Machine-learning estimates, not calculations

Q: What does ML-predicted r²SCAN+rVV10 give for a film of NiGe(001) on TiAl₃(112)?
A: The work of separation is 2.6 J/m².